Output of a DFT surrogate (not first-principles results)

- Eu3HgO (Pm-3m): ML-r2SCAN+rVV10 predicted band gap 0.00 eV
- BaCoIO6 (P312), Te on I's site, in the growth that favours it most: ML-r2SCAN with HSE06 band edges (remark: further charges may be stable) formation energy with Fermi level in mid gap 0.21 eV
- P-3m1 HfS2(0001) deposited on F-43m InP(111)B: ML-r2SCAN+rVV10 with HSE06 band edges valence offset (film less substrate) -1.38 eV
- Ca2TeSe (R3m): ML-r2SCAN meta-GGA electronic permittivity by r2SCAN 3.93
- ZrPt3/ZnTe(001) interface: ML-r2SCAN with HSE06 band edges (remark: this method failed a lab check) electron barrier 1.31 eV
- In0.125Al0.3125Ga0.5625N/Mg0.375Zn0.625O on ZnO(10−10): ML-HSE06+SOC (remark: this method failed a lab check) hole barrier from the first layer into the second 0.20 eV
- Fm-3m Pt(100)/P-4m2 Si3Ge(112) [diamond structure (110)] interface: ML-r2SCAN+rVV10 (remark: this method failed a lab check) work of separation 4.78 J/m²
- Hf2MoRu5B2 (P-3m1): ML-r2SCAN meta-GGA shear modulus 141 GPa